Estimates, from a fitted model

# ML-estimated specific electrical resistance [μΩ cm]; ML-estimated enthalpy of formation ΔH_f [eV/atom]; ML-estimated Debye temperature [K]; ML-estimated linear thermal expansion coefficient [ppm/K]
Al8Ge4Li = 37.4 -0.11 360 16.4
B4CrPr = 105 -0.60 740 7.4
MgOsYb4 = 86 -0.18 160 16.6
CuPd2Zr4 = 113 -0.49 230 10.9
Cu9Eu2P7Pd3 = 58 -0.52 270 15.4
AgAl3Dy [Cmcm, No. 63] = 23.6 -0.43 370 14.0
C2GeZr3 = 36.1 -1.02 560 7.5
CLaRh = 126 -0.53 270 7.3
Eu3LuSn12 = 50.0 -0.55 190 17.6
CPd2W3 = 59 -0.05 340 7.1
BPtV = 97 -0.57 440 8.0
CaCoP = 90 -0.92 420 13.4
Na1.8Mo6Te0.3Se5.7 = 134 -0.67 200 19.8
MnZrCdC = 79 -0.43 380 10.5
Ni3Te4 = 44.9 -0.25 240 14.4
DyNi2B2Nb = 46.1 -0.60 460 8.9
K0.95Ni1.86Se1.5O0.5 = 222 -0.75 210 26.6
PPd = 54 -0.49 300 11.3
MnNNi3 = 64 -0.13 370 11.4
LuSr = 39.2 0.00 150 17.8
Ni2Rh = 9.0 -0.01 450 11.4
Mn0.96Zn0.04 = 125 -0.05 430 19.5
HV = 26.9 -0.20 630 10.8
Ag2DySn = 30.1 -0.47 210 17.9